Estimated by a model fitted to DFT

Calculations on Al substituting for Zr paired with an As_O substitution in HfZrO4 [Pc] (an ordered alloy) with ML-predicted HSE06 yield a Fermi-level-dependent binding energy at the host's own trapped hole's level of 2.57 eV.

Calculations on a single Br atom replacing O immediately neighbouring the Co interstitial in bixbyite In2O3 with ML-predicted HSE06 (remark: shallow levels aren't counted) yield a +4/+3 level below the conduction band minimum of 2.25 eV.

With surrogate r2SCAN, we obtain for Pt substituting C and migrating via a C vacancy [0] in diamond an activation energy for migration of 8.32 eV.

With ML-predicted HSE06, we obtain for copper in place of one tin atom next to a V_O vacancy in litharge-type SnO a pair binding energy at total charge 0 of 0.74 eV.

Calculations on mobile interstitial Ge, q = +4 in Cu2O (cuprite) with ML-predicted r2SCAN yield an energy barrier for diffusion (excluding formation) of 0.83 eV.

Calculations on migration of interstitial ruthenium in Si2N2O [Cmc21] (orthorhombic, charge +2) with ML-predicted r2SCAN yield a rate-limiting migration barrier of 0.82 eV.

Calculations on Au on Si's site next to interstitial Co in zinc-blende SiGe (an ordered alloy) with estimated HSE06 yield a binding energy at E_F = mid-gap of 0.81 eV.

Calculations on the first-neighbour pair formed by a single P atom replacing Si and Fe on the Si sublattice in β-Si3N4 with ML-estimated HSE06 yield a binding energy (attraction positive) for Fe_Si(0) + P_Si(+1) → Fe_Si–P_Si(+1) of 0.21 eV.

Calculations on Cl_i^-1 in Y2O3 (bixbyite) with estimated r2SCAN yield a migration barrier of 1.58 eV.

With estimated HSE06, we obtain for a nearest-neighbor pair of a fluorine atom at an interstitial site and phosphorus replacing a gallium atom in wurtzite GaN [P63mc] (remark: shallow levels aren't counted) a ε(+1/-1) − E_V of 3.17 eV.

With estimated HSE06, we obtain for the first-neighbour pair formed by a single Si atom replacing Hf and I substituting for O in monoclinic HfO2 a binding energy (positive if they attract) (I_O(+1) + Si_Hf(0) → I_O–Si_Hf(+1)) of 2.06 eV.

Calculations on one Cd atom in place of a host Al atom immediately neighbouring substitutional Cl on the O site in α-Al2O3 [R-3c] with ML-estimated HSE06 yield a reaction energy gain for Cd_Al(0) + Cl_O(+1) → Cd_Al–Cl_O(+1) of 0.63 eV.

Calculations on the 1NN complex of the Na interstitial with the Na-on-Ga substitution in β-Ga2O3 with ML-estimated HSE06 (remark: shallow levels aren't counted) yield a +1/0 level, VBM-referenced of 0.84 eV.

Calculations on the K_Si-Li_i complex in c-Si with surrogate HSE06 (remark: shallow levels aren't counted) yield a (+1/0) level measured from the valence band maximum of 0.35 eV.

With ML-estimated HSE06, we obtain for Sn on In's site next to interstitial Mn in In0.5Ga0.5As, with In and Ga in alternate (001) planes (the real alloy is mostly random) a neutral complex dissociation energy of 0.07 eV.

With ML-HSE06, we obtain for a complex of magnesium in place of one titanium atom and a sulfur atom occupying an oxygen site in anatase TiO2 (remark: shallow levels aren't counted) a ε(0/-2) above the valence band maximum of 2.49 eV.